Values estimated by a neural network (not first-principles results)

With ML-r2SCAN+rVV10 with HSE06 band edges, we obtain for orthorhombic Ta3N5(023) covered by ε-ZnO2H2(001) a valence band lineup (ZnO2H2 measured from Ta3N5) of -1.99 eV. Calculations on rhombohedral SrCN2(11-20) covered by hexagonal LiO(11-20) with ML-r2SCAN+rVV10 with HSE06 band edges yield a valence band lineup (LiO measured from SrCN2) of -0.94 eV.